| crystal | symmetry | system | functional | remark | result |
|---|---|---|---|---|---|
| cubic C(110)/cubic TlBr(110) heterojunction, coincidence cell 2 | - | - | ML-r2SCAN+rVV10 with HSE06 band edges | - | E_v(C) - E_v(TlBr) -0.49 eV |
| SrAu₂Sn₂ | I4/mmm | - | ML-r²SCAN | - | resistivity ρ at 300 K 21.1 μΩ·cm |
| amorphous Ti₀.₇₇Sr₀.₂₃Ox | - | - | ML-r2SCAN with HSE06's shift | a learned potential made the glass; this method failed a lab check | predicted Tauc gap 4.23 eV |
| (001) Sr₇CdIn₁₆Te₁₆Se₁₆ surface | P2 | - | ML-r²SCAN | - | γ_surf 0.37 J m-2 |
| (100) ordered Ga₀.₅Al₁.₅O₃ surface | Pna2₁ | - | ML-r²SCAN | - | γ_surf 1.79 J m-2 |
| SrMgCo₂B₂O₈ | Pnma | - | ML-r2SCAN+U and HSE06 | - | static relative permittivity 10.1 |
| a-Ba₀.₆Sn₀.₄O₁.₄–4H-SiC interface | - | - | ML-r2SCAN with hybrid band edges | a learned potential made the glass; this method failed a lab check | conduction band offset (Ba₀.₆Sn₀.₄O₁.₄ relative to 4H-SiC) -0.76 eV |
| SnSe(100) (Pnma)/trigonal SnSe₂(0001) heterojunction | - | - | ML-r2SCAN+rVV10 with HSE06 band edges | - | E_v(SnSe) - E_v(SnSe₂) 0.99 eV |
| CaSb3AsSe4S4 | P21 | - | ML-r2SCAN+rVV10 | - | lattice contribution to the thermal conductivity at 300 K (directional average, single isotope per element, r2SCAN + BTE) 0.73 W/m-K |
| Sr₃Ge₅ | Cmcm | Sr and Ge on each other's sites, charge: 0 | ML-r²SCAN | - | total energy change on exchanging the positions of two nearby atoms 2.83 eV |
| largely disordered LaZr on amorphous Al2O3 with 7 O/nm² between them | - | - | ML-r²SCAN | a learned potential made the glass | work of separation W_sep without relaxation 2.85 J m-2 |
| Li₂ZnSnTe₄ | P2₁/m | - | ML-HSE | - | heat of formation -0.65 eV atom⁻¹ |
| Ca₂CuAu₃Ga₄ | P4̄m2 | - | ML-r²SCAN | - | bulk modulus 84 GPa |
| rock salt-structured NaCl(001)–Cd(0001) interface | - | - | ML-r2SCAN+rVV10 with HSE06 band edges | - | barrier height Φ_Bn 2.77 eV |
| BaW₃ReN₅ | P4mm | neutral nitrogen vacancy, μ_N at the N-rich limit | ML-r²SCAN | - | defect formation enthalpy ΔH_f 1.58 eV |
| Sr7W4O19 | C2/m | Hf on W's site | an ML model of the study of a defect (r2SCAN, against HSE06's band edges) | further charges may be stable | defect formation energy E_f (E_F at midgap, most favorable chemical potentials) 0.60 eV |
| Ba₂Nb₂S₇ | Cmc2₁ | V_Ba migration, ion charge: 2, path: the easiest | ML-HSE06 on a learned potential's paths | - | barrier height for migration 1.02 eV |
| amorphous Te₀.₄₉Ge₀.₂₉S₀.₂₂ | - | - | ML-r2SCAN+rVV10 | a learned potential made the glass | mass density 4.69 g/cm3 |
| K₂LiHf₂AgTe₆ | C2/c | - | ML-r2SCAN+rVV10 | - | electron band mass 0.74 m0 |
| (331) MgAuIn₂ surface | F4̄3m | - | ML-r²SCAN | - | γ_surf 0.48 J m-2 |
| (101) HfO₂ surface | I4₁/amd | - | ML-RPBE | - | ΔE_H (RPBE) 1.68 eV |
| ordered BeSe₀.₂₅S₀.₇₅ | Pmn2₁ | phosphorus replacing sulfur | an ML model of the study of a defect (r2SCAN, against HSE06's band edges, with one trapped carrier's self-interaction removed) | further charges may be stable | defect formation energy E_f (E_F at midgap, most favorable chemical potentials) 0.45 eV |
| tetragonal Pt₂Si(112) on an orthorhombic CdP₂(100) substrate | - | - | ML-r2SCAN+rVV10 with HSE06 band edges | this method failed a lab check | barrier height Φ_Bn 1.14 eV |
| (102) Cu₁₆B₁₅AsSe₃₂ surface | I4̄ | - | ML-r2SCAN+rVV10 | - | γ_surf 0.49 J m-2 |